formula & symmetry & functional & E_form [eV/atom] \\
\hline
LiMgAuGa & #115 & ML-DFT (r2SCAN) & -0.48 \\
Sr15Zr4Ti12PbO48 & #8 & ML-HSEsol & -3.33 \\
Ta5Nb4Ir & P4/mmm & ML-DFT (r2SCAN) & -0.14 \\
Be16OGe15As32 & #81 & ML-r2SCANh & -0.27 \\